Surrogate-model predictions for real and hypothetical materials (not simulated directly).

We ran an ML model of the study of a defect (r2SCAN, against HSE06's band edges, with one trapped carrier's self-interaction removed) on interstitial Cs in Al2GeO5 in P-1 (remark: further charges may be stable) and found that its formation energy of the defect with the Fermi level at mid-gap, under growth conditions that favour it is 7.97 eV. When a neutral Y vacancy in YCo3Al2 in P6/mmm (Y-rich) is calculated with ML-r2SCAN, the E_form is 3.57 eV. We ran ML-r2SCAN+rVV10 on RbCdCl3 in Pm-3m (remark: without LO-TO splitting) and found that its top zone-centre optical mode is 254 cm-1. When the (010) surface of Sc2GeTe4 in C2/m is calculated with ML-r2SCAN+rVV10, the ionization potential is 5.07 eV. We ran ML-r2SCAN+rVV10 on a-In0.55Ga0.37Zn0.08O1.46 (remark: a learned potential made the glass) and found that its formation energy relative to the pure elements is -1.85 eV per atom. We ran ML-r2SCAN on Ag in dilute solid solution in Cu in P6_3/mmc and found that its solution energy E_sol (elemental solute reference) is 0.55 eV. When amorphous Ti0.8Zr0.2O2 on monolayer MoS2 is calculated with ML-r2SCAN with hybrid band edges (remark: a learned potential made the glass; this method failed a lab check), the conduction band offset (insulator minus the semiconductor) is 0.60 eV. We ran ML-r2SCAN on the (11-20) surface of Zn2GeTa2O9 in R3c and found that its ionization potential is 7.42 eV.